Machine-learning estimates, not calculations

ML-r²SCAN+rVV10 predicts that the cementite-type Cr$_{3}$C(001)/hexagonal Hf$_{2}$S(10-12) interface has a separation work of 4.04 J/m^2.
ML-r²SCAN+rVV10 gives the hexagonal HfB$_{2}$(11-20)/orthorhombic NaAlF$_{4}$(010) interface (remark: this method failed a lab check: work of separation) a separation work of 1.16 J/m^2.
ML-r²SCAN+rVV10 predicts that a KPrTe2(10-14)/BaNiO3(11-20) junction has a separation work of 1.2 J/m^2.
ML-r²SCAN+rVV10 predicts that the cubic AcH$_{2}$(111)/orthorhombic TiGe$_{2}$(001) interface has a separation work of 1.8 J/m^2.
ML-r²SCAN+rVV10 predicts that the tetragonal CoPt(001)/chalcopyrite AgAlTe$_{2}$(101) interface (remark: this method failed a lab check: work of separation) has a separation work of 2.35 J/m^2.
ML-r²SCAN+rVV10 predicts that the B2 TiTc(110)/β′-NbRu(101) interface has a separation work of 6 J/m^2.
ML-r²SCAN+rVV10 predicts that Pm-3m LuPd(100) on C2/m CuAl(11-2) has a separation work of 3.02 J/m^2.
ML-r²SCAN+rVV10 predicts that the B2 YAg(110)/cubic ScF$_{3}$(110) interface (remark: this method failed a lab check: work of separation) has a separation work of 0.99 J/m^2.
ML-r²SCAN+rVV10 gives the tetragonal Cu$_{2}$ZnGeSe$_{4}$(001)/cubic AgBr(100) interface a separation work of 0.59 J/m^2.
ML-r²SCAN+rVV10 gives the hexagonal NiSb(10-10)/hexagonal Zr(0001) interface a separation work of 2.96 J/m^2.
ML-r²SCAN+rVV10 gives the hexagonal ZrB$_{2}$(0001)/hexagonal WN(0001) interface a separation work of 6.15 J/m^2.
ML-r²SCAN+rVV10 predicts that the tetragonal BaSe$_{3}$(100)/cubic GeTe(111) interface has a separation work of 0.55 J/m^2.
ML-r²SCAN+rVV10 predicts that the β-TeO$_{3}$(10-11)/trigonal BeF$_{2}$(10-10) interface has a separation work of 1.29 J/m^2.
ML-r²SCAN+rVV10 gives the AlB2-type YSi$_{2}$(11-20)/monoclinic Zn$_{3}$Mo$_{2}$O$_{9}$(001) interface (remark: this method failed a lab check: work of separation) a separation work of 1.04 J/m^2.
ML-r²SCAN+rVV10 gives the hexagonal SrP(10-10)/cubic AgBr(100) interface a separation work of 1.42 J/m^2.
ML-r²SCAN+rVV10 gives the hexagonal GaN(11-20)/monoclinic BiO$_{2}$(100) interface a separation work of 1.16 J/m^2.